Output of a DFT surrogate for known or invented materials (not calculations):

compound & symmetry & functional & ε″ (interband, 0.5 eV) \\
\hline
Sr5Ag & Cmmm & ML-DFT (r2SCAN) & 59 \\